Calculated results with some random noise added

When the C-B pair ($\mathrm{C_{i}}$–$\mathrm{B_{C}}$) in 4H-SiC is calculated with approximate hybrid DFT (HSE06) (remark: B_C–C_i(+1) has rearranged away from the named sites), the (1+/1−) transition level above the valence band is 2.78 eV.
When the H-H pair ($\mathrm{H_{i}}$–$\mathrm{H_{i}}$) in theta-Al$_{2}$O$_{3}$ is calculated with approximate hybrid DFT (HSE06), the pairing energy for neutral defects (> 0 is attractive) is 3.48 eV.
We ran approximate hybrid DFT (HSE06) on the Y-Hf pair (YZr–HfZr) in monoclinic ZrO$_{2}$ and found that its (0/1−) acceptor level above the valence band is 0.67 eV.
When the Zr-Zr pair (ZrHf–ZrHf) in baddeleyite-type HfO$_{2}$ is calculated with approximate hybrid DFT (HSE06), the pairing energy for neutral defects (> 0 is attractive) is 0.11 eV.
When the Sb-P pair (SbSi–PGe) in zinc-blende Si$_{0.5}$Ge$_{0.5}$ (modeled as an ordered alloy) is calculated with approximate hybrid DFT (HSE06) (remark: P_Ge–Sb_Si(+2) can rearrange into a lower defect), the pairing energy for $\mathrm{P_{Ge}}^{1+}$ + $\mathrm{Sb_{Si}}^{1+}$ ⇌ ($\mathrm{P_{Ge}}$-$\mathrm{Sb_{Si}}$)$^{2+}$ (> 0 is attractive) is -0.37 eV.
We ran approximate DFT (r2SCAN) on vacancy-mediated Cl diffusion on the O sublattice in tetragonal SrTiO$_{3}$ (I4/mcm, no. 140) (q = +3) (remark: The guest and the vacancy have formal charges of one sign, so they may repel, and be kept together only by the definition) and found that its 3D migration barrier is 0.63 eV.
When a vacancy of Si next to interstitial H in diamond cubic Si (Fd-3m) is calculated with approximate hybrid DFT (HSE06), the (0/1−) acceptor level above the valence band is 0.63 eV.
We ran approximate hybrid DFT (HSE06) on the Y-Sc pair (YZr–ScHf) in ordered Hf$_{0.5}$Zr$_{0.5}$O$_{2}$ (Pc, no. 7) (modeled as an ordered alloy) (remark: the host may rearrange around Sc_Hf–Y_Zr(+2); the host may rearrange around Sc_Hf(+1); the host may rearrange around Y_Zr(+1)) and found that its pairing energy for Fermi level at the host's own trapped hole's level (> 0 is attractive) is 1.22 eV.
When the Sn-Al pair (SnC–AlC) in diamond (C) is calculated with approximate hybrid DFT (HSE06), the pairing energy for Fermi energy at the valence band edge (> 0 is attractive) is 3.75 eV.
When Cl on Se's site next to Cl on Se's site in zinc-blende ZnSe (F-43m) is calculated with approximate hybrid DFT (HSE06) (remark: the host may rearrange around Cl_Se–Cl_Se(0)), the pairing energy for Fermi energy at the conduction band edge (> 0 is attractive) is 0.65 eV.
When the Zr-Si pair (ZrIn–SiIn) in c-In$_{2}$O$_{3}$ is calculated with approximate hybrid DFT (HSE06), the pairing energy for $\mathrm{Si_{In}}^{1+}$ + $\mathrm{Zr_{In}}^{1+}$ ⇌ ($\mathrm{Si_{In}}$-$\mathrm{Zr_{In}}$)$^{2+}$ (> 0 is attractive) is -0.22 eV.
We ran approximate hybrid DFT (HSE06) on the K-C pair ($\mathrm{K_{i}}$–$\mathrm{C_{Si}}$) in quartz (SiO$_{2}$) (P3$_{2}$21, no. 154) and found that its pairing energy for neutral defects (> 0 is attractive) is 2.45 eV.
When the vacancy-N pair (VLa–NO) in rhombohedral perovskite LaAlO$_{3}$ is calculated with approximate hybrid DFT (HSE06), the pairing energy for $\mathrm{N_{O}}^{3+}$ + $\mathrm{V_{La}}^{2-}$ ⇌ ($\mathrm{N_{O}}$-$\mathrm{V_{La}}$)$^{1+}$ (> 0 is attractive) is 3.68 eV.
We ran approximate DFT (r2SCAN) on interstitial Ta ($\mathrm{Ta_{i}}$) diffusion in AlN (q = +2, unpaired electrons: 1) and found that its E$_{mig}$ within the (0 0 1) plane is 1.76 eV.
We ran approximate hybrid DFT (HSE06) on the Mg-C pair (MgSi–CN) in beta-Si$_{3}$N$_{4}$ (remark: C_N–Mg_Si can rearrange into a lower defect) and found that its pairing energy for $\mathrm{C_{N}}^{0}$ + $\mathrm{Mg_{Si}}^{1-}$ ⇌ ($\mathrm{C_{N}}$-$\mathrm{Mg_{Si}}$)$^{1-}$ (> 0 is attractive) is 0.56 eV.
When interstitial W ($\mathrm{W_{i}}$) diffusion in CdTe (q = +1, unpaired electrons: 3) is calculated with approximate DFT (r2SCAN) (remark: The search reached its limit of time before it had tried every likely hop, so a lower path is likelier than usual; If the spin changes on the way, to 5 unpaired electrons, the barrier in r2SCAN could be as low as 0.75 eV), the 3D migration barrier is 0.82 eV.
When the N-Fe pair ($\mathrm{N_{i}}$–$\mathrm{Fe_{Ga}}$) in GaN is calculated with approximate hybrid DFT (HSE06), the pairing energy for $\mathrm{Fe_{Ga}}^{0}$ + $\mathrm{N_{i}}^{1-}$ ⇌ ($\mathrm{Fe_{Ga}}$-$\mathrm{N_{i}}$)$^{1-}$ (> 0 is attractive) is 1.17 eV.
When Zn migration by the interstitial mechanism in YF3 (Pnma) (orthorhombic, charge +2) is calculated with approximate hybrid DFT (HSE06), the migration barrier height along [0 1 0] is 1.65 eV.
We ran approximate DFT (r2SCAN) on Re migration by the vacancy mechanism in TiC (Fm-3m) (rock-salt, on Ti's site, paired with a vacancy of Ti) (remark: The search reached its limit of time before it had tried every likely hop, so a lower path is likelier than usual; The C atoms round a vacancy of Ti can bond to each other in many ways, of which a search meets only some) and found that its 3D migration barrier is 4.62 eV.
When interstitial H ($\mathrm{H_{i}}$) diffusion in cuprite Cu$_{2}$O (Pn-3m, no. 224) (q = -1) is calculated with approximate DFT (r2SCAN) (remark: The lowest form's or the saddle's largest moves, in the smaller cell and then in HSE06, add up to over 0.8 Å, so HSE06's value is less sure), the 3D migration barrier is 0.09 eV.
We ran approximate hybrid DFT (HSE06) on vacancy-mediated As diffusion on the P sublattice in InP (q = -1) and found that its 3D migration barrier is 2.3 eV.
We ran approximate hybrid DFT (HSE06) on the vacancy-N pair (VO–NO) in monoclinic Ga$_{2}$O$_{3}$ and found that its pairing energy for $\mathrm{N_{O}}^{0}$ + $\mathrm{V_{O}}^{2+}$ ⇌ ($\mathrm{N_{O}}$-$\mathrm{V_{O}}$)$^{2+}$ (> 0 is attractive) is 0.16 eV.
We ran approximate DFT (r2SCAN) on interstitial Zn ($\mathrm{Zn_{i}}$) diffusion in zircon-type HfSiO$_{4}$ (I4$_{1}$/amd, no. 141) (q = 0) and found that its migration barrier height along [0 0 1] is 0.57 eV.
When a sulfur–molybdenum divacancy (VS–VMo) in molybdenite (MoS$_{2}$) (P6$_{3}$/mmc, no. 194) is calculated with approximate hybrid DFT (HSE06) (remark: a lower state of v_Mo–v_S(-1) may be missing), the (0/1−) acceptor level above the valence band is 0.34 eV.